Estimates, from a fitted model

# ML-estimated band gap [eV]; ML-estimated atomic volume [Å³]
CaCdSnSe4 = 1.92 28.0
LiCaAs = 1.79 20.7
BaHgAs1.5P0.5O7 = 3.47 14.65
Nb0.99Bi0.01CuO3 [C2/m] = 1.93 13.63
CaGdFe0.01Al0.99O4 = 5.85 11.68
NaTa3(BiO3)4 = 3.41 13.83
AlTl2InSn2Se8 = 1.67 29.5
Ba4CN4 = 1.90 22.0
Rb3Se4Au2 = 1.64 32.1
K4Cd0.3Zn0.7P2 = 1.53 34.8
ZnTb2Se4 = 1.84 26.6
Li2La3.84Nd0.16O7 = 5.02 13.87
Ba0.6Ca0.4CoO2.5 = 1.02 13.24
K2.7Cs0.3NdS8As2 = 2.33 28.2
CoBr3 = 1.76 26.4
CsDyO2 = 4.58 18.56